# Surrogate-model predictions

Crystal & Theory & Remark & Formation energy [eV/atom] \\
\hline
LaS glass (atomic ratio La:S = 40:60) & ML-r2SCAN+rVV10 & a learned potential made the glass & -2.24 \\